Machine-learning estimates, not calculations

Calculations on the ZrB$_{12}$(110)/NbSe$_2$(0001) interface with ML-predicted r2SCAN+rVV10 yield a work of separation of 1.62 J/m².
Calculations on the Pd(001)/Na$_2$O(110) (antifluorite structure) interface with ML-predicted r2SCAN+rVV10 (remark: this method failed a lab check: a work of adhesion's change between two substrates) yield a work of separation of 1.48 J/m².